Machine-learning estimates, not calculations

We ran estimated r2SCAN+rVV10 on trigonal Ti₂O(101̄0) deposited on hexagonal Tm(0001) and found that its work of separation is 3.44 J/m².